hexagonal tungsten telluride (space group P6<sub>3</sub>/mmc, hexagonal) by ML-r2SCAN+rVV10 → F<sub>vib</sub> including zero-point energy at 100 K 21.4 meV atom⁻¹
tetragonal Ca<sub>3</sub>Mg<sub>6</sub>Al<sub>5</sub>ZnAu<sub>14</sub> (space group P4/nmm, tetragonal) by ML-r2SCAN → F<sub>vib</sub> including zero-point energy at 100 K 18.0 meV atom⁻¹
monoclinic Ca<sub>2</sub>FeVO<sub>6</sub> (space group P2<sub>1</sub>/c, monoclinic) by ML-r2SCAN+U → F<sub>vib</sub> including zero-point energy at 100 K 62.0 meV atom⁻¹
HoCrO3 (space group Pnma) by ML-r2SCAN+U → F<sub>vib</sub> including zero-point energy at 100 K 66.8 meV atom⁻¹
hexagonal YPt<sub>2</sub>Cr (space group P6<sub>3</sub>/mmc, hexagonal) by ML-r2SCAN → F<sub>vib</sub> including zero-point energy at 100 K 18.8 meV atom⁻¹
AgCrHfSe4 (space group C2/m) by ML-r2SCAN → F<sub>vib</sub> including zero-point energy at 100 K 19.1 meV atom⁻¹
AgZn2InSe4 (space group I-42m) by ML-r2SCAN → F<sub>vib</sub> including zero-point energy at 100 K 18.0 meV atom⁻¹
CeAl4O6(OH)2Cl (space group Cc) by ML-r2SCAN+U → F<sub>vib</sub> including zero-point energy at 100 K 106.6 meV atom⁻¹
L12 Zr<sub>3</sub>In by ML-r2SCAN → F<sub>vib</sub> including zero-point energy at 100 K 20.5 meV atom⁻¹
orthorhombic La<sub>2</sub>VRe<sub>4</sub>O<sub>7</sub> (space group Cmmm, orthorhombic) by ML-r2SCAN → F<sub>vib</sub> including zero-point energy at 100 K 52.9 meV atom⁻¹
triclinic Bi<sub>7</sub>FeSb<sub>24</sub>S<sub>48</sub> (space group P1, triclinic) by ML-r2SCAN+rVV10 → F<sub>vib</sub> including zero-point energy at 100 K 24.7 meV atom⁻¹
monoclinic S<sub>8</sub>H<sub>12</sub>Br<sub>4</sub> (space group P2<sub>1</sub>/c, monoclinic) by ML-r2SCAN+rVV10 → F<sub>vib</sub> including zero-point energy at 100 K 138.3 meV atom⁻¹
triclinic Cs<sub>2</sub>Lu<sub>2</sub>MnHgS<sub>6</sub> (space group P-1, triclinic) by ML-r2SCAN+rVV10 → F<sub>vib</sub> including zero-point energy at 100 K 21.9 meV atom⁻¹
monoclinic BCrO<sub>3</sub> (space group C2/m, monoclinic) by ML-r2SCAN → F<sub>vib</sub> including zero-point energy at 100 K 106.1 meV atom⁻¹
B6W (space group R-3m) by ML-r2SCAN → F<sub>vib</sub> including zero-point energy at 100 K 112.2 meV atom⁻¹
tetragonal MgFe<sub>3</sub>Cr<sub>8</sub>O<sub>16</sub> (space group P-4m2, tetragonal) by ML-r2SCAN+U → F<sub>vib</sub> including zero-point energy at 100 K 73.5 meV atom⁻¹
tetragonal Fe<sub>5</sub>NiPdRh<sub>7</sub> (space group P4mm, tetragonal) by ML-r2SCAN → F<sub>vib</sub> including zero-point energy at 100 K 30.0 meV atom⁻¹
monoclinic SiGe<sub>5</sub> (space group Cm, monoclinic) by ML-r2SCAN+rVV10 → F<sub>vib</sub> including zero-point energy at 100 K 36.2 meV atom⁻¹
rhombohedral Na<sub>6</sub>UO<sub>6</sub> (space group R-3m, rhombohedral) by ML-r2SCAN → F<sub>vib</sub> including zero-point energy at 100 K 50.3 meV atom⁻¹
monoclinic Y<sub>8</sub>AlW<sub>7</sub>N<sub>23</sub> (space group P2<sub>1</sub>/m, monoclinic) by ML-r2SCAN → F<sub>vib</sub> including zero-point energy at 100 K 70.5 meV atom⁻¹
tetragonal Rb<sub>2</sub>KZnF<sub>6</sub> (space group I4/m, tetragonal) by ML-r2SCAN → F<sub>vib</sub> including zero-point energy at 100 K 27.8 meV atom⁻¹
orthorhombic LaCr<sub>2</sub>Os (space group Cmcm, orthorhombic) by ML-r2SCAN → F<sub>vib</sub> including zero-point energy at 100 K 21.3 meV atom⁻¹
orthorhombic Eu<sub>3</sub>MnN<sub>3</sub> (space group Pbcn, orthorhombic) by ML-r2SCAN → F<sub>vib</sub> including zero-point energy at 100 K 41.5 meV atom⁻¹
cubic strontium lutetium oxide (space group Fd-3m, cubic) by ML-r2SCAN → F<sub>vib</sub> including zero-point energy at 100 K 50.9 meV atom⁻¹
tetragonal Cs<sub>3</sub>Ni<sub>2</sub>F<sub>7</sub> (space group I4/mmm, tetragonal) by ML-r2SCAN+U → F<sub>vib</sub> including zero-point energy at 100 K 33.2 meV atom⁻¹
BaYTiN3 (space group P21/m) by ML-r2SCAN → F<sub>vib</sub> including zero-point energy at 100 K 56.9 meV atom⁻¹
tetragonal KNdO<sub>4</sub> (space group P4/nbm, tetragonal) by ML-r2SCAN+rVV10 → F<sub>vib</sub> including zero-point energy at 100 K 55.4 meV atom⁻¹
trigonal Re<sub>3</sub>OI<sub>7</sub> (space group P3m1, trigonal) by ML-r2SCAN+rVV10 → F<sub>vib</sub> including zero-point energy at 100 K 19.9 meV atom⁻¹
cubic CuFeAl<sub>4</sub>Se<sub>8</sub> (space group F-43m, cubic) by ML-r2SCAN → F<sub>vib</sub> including zero-point energy at 100 K 31.5 meV atom⁻¹
tetragonal silver orthosilicate (space group P4<sub>2</sub>/n, tetragonal) by ML-r2SCAN → F<sub>vib</sub> including zero-point energy at 100 K 52.5 meV atom⁻¹
TiLa3C4 (space group P63/m) by ML-r2SCAN → F<sub>vib</sub> including zero-point energy at 100 K 56.1 meV atom⁻¹
hardystonite (Ca<sub>2</sub>ZnSi<sub>2</sub>O<sub>7</sub>) by ML-r2SCAN → F<sub>vib</sub> including zero-point energy at 100 K 77.9 meV atom⁻¹